{"formula": "germanium selenide monolayer/titanium ditelluride interface", "xc": "ML-r2SCAN+rVV10 with HSE06 band edges", "remark": "this method failed a lab check", "electron barrier [eV]": 1.62}
{"formula": "lead iodide monolayer/iridium(110) interface", "xc": "ML-r2SCAN+rVV10 with HSE06 band edges", "remark": "this method failed a lab check", "electron barrier [eV]": 0.57}
{"formula": "α-In₂Se₃ monolayer (octahedral indium down)/titanium nitride (100) interface", "xc": "ML-r2SCAN+rVV10 with HSE06 band edges", "remark": "this method failed a lab check", "electron barrier [eV]": -0.55}
{"formula": "bismuth oxyiodide monolayer/tungsten disilicide (110) interface", "xc": "ML-r2SCAN+rVV10 with HSE06 band edges", "remark": "this method failed a lab check", "electron barrier [eV]": -0.58}
{"formula": "monolayer PdSe2 on TiS2", "xc": "ML-r2SCAN+rVV10 with HSE06 band edges", "remark": "this method failed a lab check", "electron barrier [eV]": 1.77}
{"formula": "molybdenum disulfide monolayer/tungsten disilicide (110) interface", "xc": "ML-r2SCAN+rVV10 with HSE06 band edges", "remark": "this method failed a lab check", "electron barrier [eV]": 0.50}
{"formula": "monolayer PtTe2 on Zn(10-10)", "xc": "ML-r2SCAN+rVV10 with HSE06 band edges", "remark": "this method failed a lab check", "electron barrier [eV]": 0.70}
{"formula": "bismuth telluride monolayer/silver(111) interface", "xc": "ML-r2SCAN+rVV10 with HSE06 band edges", "remark": "this method failed a lab check", "electron barrier [eV]": -0.83}
{"formula": "bismuth selenide monolayer/tantalum nitride (100) interface", "xc": "ML-r2SCAN+rVV10 with HSE06 band edges", "remark": "this method failed a lab check", "electron barrier [eV]": -0.76}
{"formula": "tungsten disulfide monolayer/niobium(110) interface", "xc": "ML-r2SCAN+rVV10 with HSE06 band edges", "remark": "this method failed a lab check", "electron barrier [eV]": 0.78}
{"formula": "gallium telluride monolayer/gallium(010) interface", "xc": "ML-r2SCAN+rVV10 with HSE06 band edges", "remark": "this method failed a lab check", "electron barrier [eV]": 0.66}
{"formula": "monolayer TiS3 on W(110)", "xc": "ML-r2SCAN+rVV10 with HSE06 band edges", "remark": "this method failed a lab check", "electron barrier [eV]": -0.06}